Wherever a method is named below, the value is a machine-learned estimate of what it would give, not a calculation or measurement. Some random noise has been added.

Here the work of adhesion (energy per area to part the interface into relaxed surfaces, leaving the impurity where the energy is lower) for the Sn(100)/Co-ended CoSi(111) (FeSi structure) boundary decorated with 4.5e14 H atoms per square centimetre (remark: not checked against measurements) is given by ML-predicted r2SCAN as 0.7 J/m².
For a single Hf interstitial trapped by the Se2V cluster in germanium, the interstitial binding energy (relative to the existing neutral cluster and a distant neutral interstitial, positive if bound) at the ML-predicted HSE06 level of theory is about 2.86 eV.
The short answer is that the ML-predicted HSE06 binding energy for a pair of adjacent defects in La2O3 (P-3m1) comprising P occupying one O site and an extra Zn atom between lattice sites (remark: all defects neutral) is about 3.5 eV.
System: one Au atom in an interstitial position at the interface of amorphous Tb2O3 on Si(001) (remark: an idealized interface; a learned potential made the glass); functional: ML-predicted r2SCAN; segregation energy per atom (most stable interface position minus a position inside the semiconductor): about -2.29 eV.
ML-predicted HSE06 pairing energy (isolated neutral defects minus neutral pair, positive if bound) for the Ag-on-Si substitution immediately neighbouring Li at an interstitial site in SiGe, ordered as zinc blende (the real alloy is random): 1.02 eV.
With the ML-predicted r2SCAN functional, the work of separation for the In(101)/Al-ended γ-LiAlO2-type LiAlO2(101) stack with 6.0 atoms of P per square nanometre between the layers (remark: not checked against measurements) works out to 0.95 J/m2.
Evaluating the segregation energy (best interface site versus semiconductor bulk, negative values favour pile-up) for the amorphous Al0.6Nd0.4O1.5/Si(001) interface with a single F interstitial (remark: an idealized interface; a learned potential made the glass) with ML-predicted r2SCAN gives -1.9 eV.
For interstitial Na where Sb meets SiGe(001) (remark: an idealized interface), we find the ML-predicted r2SCAN segregation energy (final minus initial energy as the dopant leaves the semiconductor interior for the best interface site) to be -2.6 eV.
Question: For an interface holding 5.1e14 atoms/cm² of P between Sn(100) and Li2O(111) (antifluorite structure) (remark: not checked against measurements), what is the work of adhesion (energy per area to part the interface into relaxed surfaces, leaving the impurity where the energy is lower) in ML-predicted r2SCAN? Answer: 0.4 J/m².
